Surrogate-model predictions

We ran ML-r²SCAN+rVV10 on Cu (100) covered by FeCo (110) and found that its ideal work of separation is 3.51 J/m².
We ran ML-r²SCAN+rVV10 on Ti (10-10) covered by Hf2Si (001) and found that its ideal work of separation is 4.34 J/m².
When K2MgH4 (001) covered by Co2FeSi (111) is calculated with ML-r²SCAN+rVV10 (remark: this method failed a lab check: work of separation), the ideal work of separation is 0.84 J/m².
When Ta (110) covered by PtSi (101) is calculated with ML-r²SCAN+rVV10, the ideal work of separation is 4.27 J/m².
When Ba3In2O6 (001) covered by Al (100) is calculated with ML-r²SCAN+rVV10 (remark: this method failed a lab check: work of separation), the ideal work of separation is 1.32 J/m².
When Pm-3n Mo3Si(100) on Pm-3m TaIr3(100) is calculated with ML-r²SCAN+rVV10, the ideal work of separation is 5.1 J/m².
When trigonal GeO2 (10-10) covered by Pt3Si (11-1) is calculated with ML-r²SCAN+rVV10 (remark: this method failed a lab check: work of separation), the ideal work of separation is 2.71 J/m².
We ran ML-r²SCAN+rVV10 on SiO2 (001) [P41212] covered by V6Si5 (010) (remark: this method failed a lab check: work of separation) and found that its ideal work of separation is 2.31 J/m².
We ran ML-r²SCAN+rVV10 on SrCaSi (001) covered by CaCO3 (10-14) and found that its ideal work of separation is 0.94 J/m².
We ran ML-r²SCAN+rVV10 on Ca2AsI (0001) covered by K2Pt (111) and found that its ideal work of separation is 0.26 J/m².
When Cmcm Pd3S(110) on P-62m Pd2Ge(11-21) is calculated with ML-r²SCAN+rVV10, the ideal work of separation is 2.58 J/m².
When CuBS2 (110) covered by TiAl (001) is calculated with ML-r²SCAN+rVV10 (remark: this method failed a lab check: work of separation), the ideal work of separation is 3.17 J/m².